Machine-learning estimates for possibly hypothetical materials

ZnAl6Zr7N12 (P2/c, #13) by ML-r2SCAN -> E_f -1.52 eV/atom
Ag2Al3TaSr (P2/m, #10) by ML-r2SCAN -> E_f -0.18 eV/atom
W2Rh4TlTi5 (Immm, #71) by ML-r2SCAN -> E_f -0.49 eV/atom
C12H12N2Sr4 (P-1, #2) by ML-r2SCAN+rVV10 -> E_f -0.31 eV/atom
MnGe15Te16 (Im-3m, #229) by ML-r2SCAN+rVV10 -> E_f -0.04 eV/atom
TaAg3Se3O (R3m, #160) by ML-r2SCAN+rVV10 -> E_f -0.65 eV/atom
BaMnTeO6 (P312) by ML-r2SCAN+U -> E_f -2.05 eV/atom
Sn4NaAs3 (R-3m, #166) by ML-r2SCAN -> E_f -0.19 eV/atom
Bi2GaNdLa6Te6 (R3m, #160) by ML-r2SCAN+rVV10 -> E_f -1.61 eV/atom
W3As4Se12 (P31m, #157) by ML-r2SCAN -> E_f -0.28 eV/atom
TaO5Br (Immm, #71) by ML-HSE06 -> E_f -1.21 eV/atom
Ca3Si2As4 (P2_1/c, #14) by ML-HSEsol -> E_f -0.96 eV/atom
MnLa2SrS5 (I4/mcm, #140) by ML-r2SCAN -> E_f -2.17 eV/atom
Ni10Mn3O16 (C2/m) by ML-r2SCAN+U -> E_f -1.41 eV/atom
BeAlB14 (Imma, #74) by ML-r2SCAN -> E_f 0.00 eV/atom
MnNiSb2 (P-3m1) by ML-r2SCAN -> E_f -0.23 eV/atom
Mo8CuGa3 (R3m, #160) by ML-r2SCAN -> E_f -0.02 eV/atom
AgZn6Zr2Mg2 (I4mm, #107) by ML-r2SCAN -> E_f -0.19 eV/atom
Hf2PtN (Cmcm) by ML-r2SCAN -> E_f -1.47 eV/atom
Mo3V3B4 (Amm2, #38) by ML-r2SCAN -> E_f -0.67 eV/atom
Ti3Ga4Ge4 (P2/m) by ML-r2SCAN+rVV10 -> E_f -0.37 eV/atom
Fe6TiSi (P4/mmm, #123) by ML-r2SCAN -> E_f -0.17 eV/atom
Be3ScN3 (R-3) by ML-r2SCAN -> E_f -1.36 eV/atom
FeMnNaO4 (P-1, #2) by ML-r2SCAN+U+rVV10 -> E_f -1.84 eV/atom